{"compound": "LaSi2 on Cd2SeTe(001)", "method": "ML-r2SCAN", "interfacial energy σ [J/m^2]": -0.93}